We used a machine-learned model to estimate what the named method would give for every value below; these are not calculations or measurements. Some random noise has been added.

When one B atom in place of a host Si atom at the Ti3Cu4/Si(110) interface (remark: an idealized interface) is treated with ML-r2SCAN, the segregation energy per atom (most stable interface position minus a position inside the semiconductor) is -1.2 eV.
ML-r2SCAN puts the interfacial work of separation for the Cu(111)/TaSi2(0001) (C40 structure) boundary decorated with C impurities at 8.9e14 cm⁻² (remark: not checked against measurements) at 2.18 J/m2.
For the first-neighbour pair formed by the Cu interstitial and a single vanadium interstitial in TiO2 (I41/amd), the defect binding energy (pair and separate parts all uncharged, positive means bound) at the ML-HSE06 level of theory is about 0.1 eV.
Within ML-r2SCAN, the solute segregation energy (energy with the dopant at its preferred interface site less that with it in the semiconductor) for interstitial B at the SiGe(001) face beneath a layer of VP4 (remark: an idealized interface) comes to -3.5 eV.
Entry for a pair of adjacent defects in monolayer WS2 comprising a vacant S site and an extra Zn atom on the monolayer: ML-HSE06 binding energy (drop in energy from two distant neutral defects to one neutral pair) = 2.74 eV.
For the neutral-pair binding energy of the first-neighbour pair formed by a single O interstitial and the Ni_Ti substitutional defect in tetragonal SrTiO3, ML-HSE06 yields 0.3 eV.
As for the vacancy-dopant cluster AsB2V in Si, the overall cluster binding energy (all species neutral, positive when more stable than the fully separated parts) with ML-HSE06 comes out at 2.8 eV.
With the ML-r2SCAN+rVV10 functional, the relaxed work of separation (cost per unit area of detaching the film, with the impurity on the more favourable face) for an overlayer of Nb(110) on Ta-ended CuAl2-type Ta2B(001) with 12.0 Zr atoms per square nanometre at the buried interface (remark: this method has passed no lab check, and failed one on pairs that react) works out to about 3.8 J/m2.
The value we adopt for the ML-HSE06 neutral-pair binding energy of a vacancy left by a missing Ge atom with one F atom in place of a host Ge atom as its nearest neighbour in SiGe is 1.6 eV.
With ML-HSE06, the defect binding energy (pair and separate parts all uncharged, positive means bound) for monolayer WSe2 with the P-on-Se substitution sitting right next to Si substituting for W is 0.4 eV.
ML-r2SCAN puts the relaxed interfacial work of separation for Li-ended γ-LiAlO2-type LiAlO2(101) covered first with a sheet density of 2.4e14 S atoms per cm² and then with Pt(001) (remark: not checked against measurements) at 0.5 J/m².
The ML-r2SCAN number for the relaxed separation work (lower of the values for leaving the impurity on the film or on the substrate) of a layer of Tl(0001) on a substrate of B-ended CuAl2-type W2B(001) with 6.5e14 O atoms per square centimetre sandwiched between them (remark: not checked against measurements) is about 0.60 J/m2.
